Surrogate-model predictions for materials that may not exist.

Nb2LiB6 (space group Pn-3m), (221) surface by ML-BEEF-vdW, on RPBE's structures -> BEEF-vdW hydrogen adsorption energy E_ads -0.73 eV
Pd3Ag4Al (space group I4/mmm), (101) surface by ML-RPBE -> RPBE adsorption energy of H -0.11 eV
NiAgGe2 (space group Pmc21), (110) surface by ML-RPBE -> RPBE adsorption energy of C 3.53 eV
Al3Zr11CsSb2 (space group P4/mmm), (001) surface by ML-RPBE -> *CO adsorption energy ΔE from RPBE -0.48 eV
Zn3CaB (space group Pm-3m), (310) surface by ML-DFT (r2SCAN) -> ΔE_ads(H2O) at the r²SCAN level -0.84 eV
Pt5In (space group P4/mmm), (103) surface by ML-DFT (r2SCAN) -> E_ad of H using r²SCAN -0.66 eV
Mg5Mn5Si2Ge2Bi10 (space group P3m1), (0001) surface by ML-RPBE -> RPBE adsorption energy of H 0.01 eV
Au2Pd2NiGa9Zr4 (space group P21/c), (10-1) surface by ML-DFT (r2SCAN) -> E_ad of H using r²SCAN -0.45 eV
Pt16NbTa7 (space group P222), (311) surface by ML-RPBE -> RPBE adsorption energy of N -1.12 eV
Sn3Se4 (space group R-3m), (01-18) surface by ML-RPBE -> *CO adsorption energy ΔE from RPBE -0.05 eV
Rh2LiTe (space group Fm-3m), (110) surface by an ML model of the study of adsorption in HSE06 (starting from r2SCAN's structures) -> oxygen adsorption energy calculated with the HSE06 hybrid functional 0.78 eV
TaSc2N3 (space group P-3m1), (10-12) surface by ML-RPBE -> RPBE adsorption energy of O -1.20 eV
CuPt2Ag12Au21 (space group Pmmm), (001) surface by ML-RPBE -> *CO adsorption energy ΔE from RPBE -0.22 eV
Sr2SiS4 (space group P21/c), (100) surface by an ML model of the study of adsorption in HSE06 (starting from r2SCAN's structures) -> hydrogen adsorption energy calculated with the HSE06 hybrid functional 1.65 eV
MnGe2O4 (space group R-3), (11-20) surface by ML-RPBE -> *OH adsorption energy ΔE from RPBE 0.08 eV
Cu2ZrGe2 (space group I4/mmm), (112) surface by an ML model of the study of adsorption in HSE06 (starting from r2SCAN's structures) -> OH adsorption energy (HSE06) -0.68 eV
Al2GeO (space group Pnma), (210) surface by ML-RPBE -> RPBE adsorption energy of N -0.48 eV
Ti3C (space group R-3c), (11-23) surface by ML-DFT (r2SCAN) -> ΔE_ads(CO) at the r²SCAN level -3.86 eV
NaLiO (space group Cmce), (100) surface by an ML model of the study of adsorption in HSE06+D4 (starting from r2SCAN's structures) -> energy change on hydrogen adsorption using the HSE06 hybrid functional with Grimme's D4 dispersion 0.44 eV
LuInGaSn3S (space group I-4m2), (213) surface by ML-RPBE -> RPBE adsorption energy of H 0.03 eV
Mn2TiAs4 (space group C2/m), (11-1) surface by ML-RPBE -> RPBE adsorption energy of H 0.25 eV
Ca2In2As (space group C2/c), (110) surface by ML-DFT (r2SCAN) -> E_ad of H using r²SCAN -0.26 eV
Cr2CoPt5 (space group Pbam), (110) surface by ML-RPBE -> RPBE adsorption energy of O -0.03 eV
LaNi2Ge2 (space group I4/mmm), (103) surface by ML-RPBE -> *CO adsorption energy ΔE from RPBE -1.11 eV